{"formula": "1L MoSe2 channel with an a-Pr0.6Sc0.4O1.5 dielectric", "xc": "ML-r2SCAN with hybrid band edges", "remark": "a learned potential made the glass; this method failed a lab check; 4f levels left out", "conduction band discontinuity (insulator relative to the semiconductor) [eV]": 3.18}
{"formula": "In2AsP channel with an a-Hf0.8Y0.2O1.16N0.5 dielectric", "xc": "ML-r2SCAN with hybrid band edges", "remark": "a learned potential made the glass; this method failed a lab check", "conduction band discontinuity (insulator relative to the semiconductor) [eV]": 2.39}
{"formula": "GaN channel with an a-Ta0.7Dy0.3O1.5 dielectric", "xc": "ML-r2SCAN with hybrid band edges", "remark": "a learned potential made the glass; this method failed a lab check; 4f levels left out", "conduction band discontinuity (insulator relative to the semiconductor) [eV]": 1.35}
{"formula": "amorphous Ti0.6Hf0.4O2 on Ge", "xc": "ML-r2SCAN with hybrid band edges", "remark": "a learned potential made the glass; this method failed a lab check", "conduction band discontinuity (insulator relative to the semiconductor) [eV]": 1.49}
{"formula": "GaP channel with an a-AlScO3 dielectric", "xc": "ML-r2SCAN with hybrid band edges", "remark": "a learned potential made the glass; this method failed a lab check", "conduction band discontinuity (insulator relative to the semiconductor) [eV]": 1.72}
{"formula": "1L WS2 channel with an a-Ti0.7Si0.3O1.22N0.52 dielectric", "xc": "ML-r2SCAN with hybrid band edges", "remark": "a learned potential made the glass; this method failed a lab check", "conduction band discontinuity (insulator relative to the semiconductor) [eV]": 0.24}
{"formula": "1L MoS2 channel with an a-Zr0.8Dy0.2O1.9 dielectric", "xc": "ML-r2SCAN with hybrid band edges", "remark": "a learned potential made the glass; this method failed a lab check; 4f levels left out", "conduction band discontinuity (insulator relative to the semiconductor) [eV]": 2.29}
{"formula": "amorphous Si1O1.71P0.19 on Ge", "xc": "ML-r2SCAN with hybrid band edges", "remark": "a learned potential made the glass; this method failed a lab check", "conduction band discontinuity (insulator relative to the semiconductor) [eV]": 4.43}
{"formula": "GaN channel with an a-Ga0.5Hf0.5O1.07N0.46 dielectric", "xc": "ML-r2SCAN with hybrid band edges", "remark": "a learned potential made the glass; this method failed a lab check", "conduction band discontinuity (insulator relative to the semiconductor) [eV]": 0.95}
{"formula": "Si channel with an a-Si0.8Ti0.2O2 dielectric", "xc": "ML-r2SCAN with hybrid band edges", "remark": "a learned potential made the glass; this method failed a lab check", "conduction band discontinuity (insulator relative to the semiconductor) [eV]": 1.71}
{"formula": "amorphous La0.9Hf0.1O1.13N0.28 on GaN", "xc": "ML-r2SCAN with hybrid band edges", "remark": "a learned potential made the glass; this method failed a lab check", "conduction band discontinuity (insulator relative to the semiconductor) [eV]": 1.02}
{"formula": "InGaP2 channel with an a-ScYO3 dielectric", "xc": "ML-r2SCAN with hybrid band edges", "remark": "a learned potential made the glass; this method failed a lab check", "conduction band discontinuity (insulator relative to the semiconductor) [eV]": 1.85}